Properties predicted by machine learning for materials that may not exist (not calculations):

Task: estimate the ML-r2SCAN meta-GGA result for Cd1 Sb2 (Pna2₁, #33).
Answer: refractive index n 3.5

Q: What does ML-HSE06, on the structure from r2SCAN+U, of the electrons alone, at long wavelengths give for Fe1 Na2 O12 Sc1 Si4 (C2, #5)?
A: The refractive index n is 1.7.

Q: What does ML-r2SCAN meta-GGA give for Na5SrTaP4 (Cc)?
A: The refractive index n is 2.4.

Q: What does ML-HSE06 hybrid DFT give for Cd1 Cl3 H4 N1 (Pnma, #62)?
A: The refractive index n is 1.7.

Q: What does ML-HSE06 hybrid DFT give for CaNb2In2F14 (P-31c)?
A: The refractive index n is 1.54.

Q: What does ML-r2SCAN meta-GGA give for NaNbO3 (P-1)?
A: The refractive index n is 1.9.

Q: What does ML-HSE06 hybrid DFT give for B2 Na2 O10 Te1 Y2 (P2₁/c, #14)?
A: The refractive index n is 1.7.

Task: estimate the ML-HSE06 hybrid DFT result for In8AlAs9 (Cmc21).
Answer: refractive index n 3.3

Q: What does ML-HSE06 hybrid DFT give for Ba2Y6O13 (C2/m)?
A: The refractive index n is 1.9.

Task: estimate the ML-HSE06 hybrid DFT result for Ca2 N1 O3 Sb1 (R3c, #161).
Answer: refractive index n 2.0

Q: What does ML-HSE06 hybrid DFT give for Ba4 O16 Sb4 Si3 (Pc, #7)?
A: The refractive index n is 1.8.

Task: estimate the ML-r2SCAN and r2SCAN+rVV10 result for Ru2O3(SO4) (Pmn21).
Answer: refractive index n 3.3

Task: estimate the ML-r2SCAN and r2SCAN+rVV10 result for Al1 Li1 Se4 Si1 (I4̄, #82).
Answer: refractive index n 2.3

Q: What does ML-r2SCAN+U and HSE06 give for O26 Ta3 Ti5 V3 Zr2 (P4₂nm, #102)?
A: The refractive index n is 2.3.

Q: What does ML-HSE06 hybrid DFT give for Ba1 Lu2 O4 (Fd3̄m, #227)?
A: The refractive index n is 1.9.

Task: estimate the ML-HSE06 hybrid DFT result for Li2 Se4 Sn1 Sr1 (I4̄2m, #121).
Answer: refractive index n 2.3

Q: What does ML-PBE0, of the electrons alone, at long wavelengths give for RbReO₄ (rubidium perrhenate) (R3, #146)?
A: The refractive index n is 1.53.

Q: What does ML-r2SCAN meta-GGA give for In4 S9 Sb2 (P3̄c1, #165)?
A: The refractive index n is 3.1.

Task: estimate the ML-PBEsol, of the electrons alone, at long wavelengths result for Al1 N6 P3 Sr1 Th1 (P1, #1).
Answer: refractive index n 2.5

Q: What does ML-HSE06 hybrid DFT give for Ba2 S5 Te2 (P1̄, #2)?
A: The refractive index n is 2.7.

Q: What does ML-HSE06 hybrid DFT give for Mg2P2Se6 (R-3)?
A: The refractive index n is 2.4.

Task: estimate the ML-r2SCAN meta-GGA result for Mg2CdZnTe4 (I-42m).
Answer: refractive index n 2.5

Task: estimate the ML-r2SCAN+U+rVV10 and HSE06 result for Cl2 Mn4 O7 Te1 Ti1 (P2₁/m, #11).
Answer: refractive index n 2.0

Task: estimate the ML-HSE06 hybrid DFT result for Cu1 S3 Sr1 Y1 (Cmcm, #63).
Answer: refractive index n 2.4